ML estimates for known or invented materials (not first-principles results)

Ta-terminated tungsten carbide-type TaN(10−11) covered by Mg(0001) by ML-r2SCAN+rVV10 (remark: this method failed a lab check) -> work of separation 2.5 J/m²
In(101) on LiGaO2(100) (β-NaFeO2 structure) by ML-r2SCAN+rVV10 (remark: this method failed a lab check) -> work of separation 1.3 J/m²
Pt(111) on W-ended W2B(001) (CuAl2 structure) by ML-r2SCAN+rVV10 (remark: this method failed a lab check) -> work of separation 5.9 J/m²
MoSi2(110) covered by RuAl(110) by ML-r2SCAN+rVV10 (remark: this method failed a lab check) -> work of separation 4.4 J/m²
rutile-type TiO2(110) covered by Zn(0001) by ML-r2SCAN+rVV10 (remark: this method failed a lab check) -> work of separation 0.9 J/m²
Ti-terminated Ti2SnC(0001) covered by Rh(001) by ML-r2SCAN+rVV10 (remark: this method failed a lab check) -> work of separation 6.3 J/m²
rock salt-type TaN(110) covered by Pd(001) by ML-r2SCAN+rVV10 (remark: this method failed a lab check) -> work of separation 4.4 J/m²
Zr-terminated SrZrO3(010) covered by CuZn(110) by ML-r2SCAN+rVV10 (remark: this method failed a lab check) -> work of separation 1.0 J/m²
Mo-terminated Mo3Si(110) covered by Cd(0001) by ML-r2SCAN+rVV10 (remark: this method failed a lab check) -> work of separation 2.6 J/m²
MgF2(101) covered by In(101) by ML-r2SCAN+rVV10 (remark: this method failed a lab check) -> work of separation 0.3 J/m²
Ti(0001) on HfC(110) (rock salt structure) by ML-r2SCAN+rVV10 (remark: this method failed a lab check) -> work of separation 5.6 J/m²
B-terminated MgB2(0001) covered by Fe(110) by ML-r2SCAN+rVV10 (remark: this method failed a lab check) -> work of separation 5.7 J/m²
ZrSi(210) covered by Au(111) by ML-r2SCAN+rVV10 (remark: this method failed a lab check) -> work of separation 2.6 J/m²
N-terminated MoN(11−20) covered by Tl(0001) by ML-r2SCAN+rVV10 (remark: this method failed a lab check) -> work of separation 0.7 J/m²
RuO2(100) covered by Fe(110) by ML-r2SCAN+rVV10 (remark: this method failed a lab check) -> work of separation 3.7 J/m²
MoSi-terminated Mo3Si(001) covered by Ir(111) by ML-r2SCAN+rVV10 (remark: this method failed a lab check) -> work of separation 4.8 J/m²
Sr-terminated SrHfO3(101) covered by Pb(111) by ML-r2SCAN+rVV10 (remark: this method failed a lab check) -> work of separation 0.6 J/m²
4H-type SiC(11−20) covered by CuPd(110) by ML-r2SCAN+rVV10 (remark: this method failed a lab check) -> work of separation 3.0 J/m²
SrO(001) covered by CuAu(101) by ML-r2SCAN+rVV10 (remark: this method failed a lab check) -> work of separation 0.9 J/m²
MoO2(−101) covered by Pb(111) by ML-r2SCAN+rVV10 (remark: this method failed a lab check) -> work of separation 0.5 J/m²
V2O5(001) covered by Pd(001) by ML-r2SCAN+rVV10 (remark: this method failed a lab check) -> work of separation 0.9 J/m²
B-terminated MgB2(0001) covered by Sn(100) by ML-r2SCAN+rVV10 (remark: this method failed a lab check) -> work of separation 2.2 J/m²
HfSi2(101) covered by Ag(111) by ML-r2SCAN+rVV10 (remark: this method failed a lab check) -> work of separation 2.1 J/m²
B-terminated AlB2(0001) covered by Sc(0001) by ML-r2SCAN+rVV10 (remark: this method failed a lab check) -> work of separation 5.3 J/m²